Machine-learning estimates, not calculations

formula & method & remark & result \\
\hline
P6_3/mmc Be(0001)/P6/mmm ZrB2(10-11) stack & ML-r²SCAN+rVV10 & - & ideal work of separation (W_sep) 2.91 J/m2 \\
Fm-3m Ir2P(100)/Fd-3m Si(110) stack & ML-r²SCAN+rVV10 & this method failed a lab check: work of separation & ideal work of separation (W_sep) 5.79 J/m2 \\
IrO2(110)/Sr(111) interface & ML-r²SCAN+rVV10 & this method has passed no lab check, and failed one on pairs that react & separation work 3.53 J/m2 \\
I4_1md NbP(001)/Pm-3m Ti3InN(100) stack & ML-r²SCAN+rVV10 & - & ideal work of separation (W_sep) 3.73 J/m2 \\
Cmcm AgCuS(001)/P4_12_12 TeO2(110) stack & ML-r²SCAN+rVV10 & - & ideal work of separation (W_sep) 0.83 J/m2 \\
Fd-3m LaRh2(111)/Pn-3m SiC2N4(100) stack & ML-r²SCAN+rVV10 & this method failed a lab check: work of separation & ideal work of separation (W_sep) 1.12 J/m2 \\
Nb(110) on KBr(110) (rock salt structure) & ML-r²SCAN+rVV10 & this method failed a lab check: a work of adhesion's change between two substrates & separation work 0.52 J/m2 \\
C2/m TaSb2(001)/F-43m AlSb(110) stack & ML-r²SCAN+rVV10 & this method failed a lab check: work of separation & ideal work of separation (W_sep) 1.62 J/m2 \\
I4/mmm Pa(110)/P6_3/mcm Y5Si3(10-10) stack & ML-r²SCAN+rVV10 & - & ideal work of separation (W_sep) 2.88 J/m2 \\
Imma BaPbO3(121) on Fd-3m C(110) & ML-r²SCAN+rVV10 & - & ideal work of separation (W_sep) 2.3 J/m2 \\
P63/mmc Re(0001) on Pnnm FeSe2(001) & ML-r²SCAN+rVV10 & this method failed a lab check: work of separation & ideal work of separation (W_sep) 3.28 J/m2 \\
IrSi(011)/Ca(111) interface & ML-r²SCAN+rVV10 & this method has passed no lab check, and failed one on pairs that react & separation work 2.72 J/m2 \\
Pm-3m TmAu(110)/R-3m PtCoO2(01-12) stack & ML-r²SCAN+rVV10 & - & ideal work of separation (W_sep) 3.29 J/m2 \\
Pm-3n V3Sn(100)/R-3m NaLuS2(10-14) stack & ML-r²SCAN+rVV10 & this method failed a lab check: work of separation & ideal work of separation (W_sep) 1.17 J/m2 \\
Pa-3 PdAs2(100)/R-3m CuCrO2(1-102) stack & ML-r²SCAN+rVV10 & this method failed a lab check: work of separation & ideal work of separation (W_sep) 1.26 J/m2 \\
C2/m As2Te3(100)/I4_1/amd Mg2NF(100) stack & ML-r²SCAN+rVV10 & - & ideal work of separation (W_sep) 0.42 J/m2 \\
CuZn(110) on Li2O(110) (antifluorite structure) & ML-r²SCAN+rVV10 & this method failed a lab check: a work of adhesion's change between two substrates & separation work 1.06 J/m2 \\
C2/c Nb2O5(100)/Pbam Ca2SnO4(010) stack & ML-r²SCAN+rVV10 & - & ideal work of separation (W_sep) 1.4 J/m2 \\
P4/nmm ZrSiSe(001)/Pnma SrRuO3(010) stack & ML-r²SCAN+rVV10 & - & ideal work of separation (W_sep) 0.78 J/m2 \\
Pm-3n Cr3Si(110)/F-43m SiC(110) stack & ML-r²SCAN+rVV10 & this method failed a lab check: work of separation & ideal work of separation (W_sep) 4.61 J/m2 \\
Pnma IrGe(011)/P-6m2 MoP(10-11) stack & ML-r²SCAN+rVV10 & - & ideal work of separation (W_sep) 2.99 J/m2 \\
Pa-3 PdSb2(100) on P4/mbm V3B2(100) & ML-r²SCAN+rVV10 & - & ideal work of separation (W_sep) 3.01 J/m2 \\
P6_3/mmc C(0001)/Im-3m Ra(110) stack & ML-r²SCAN+rVV10 & - & ideal work of separation (W_sep) 0.48 J/m2 \\
P-6m2 InSe(0001)/P2_13 RuSi(110) stack & ML-r²SCAN+rVV10 & - & ideal work of separation (W_sep) 0.45 J/m2 \\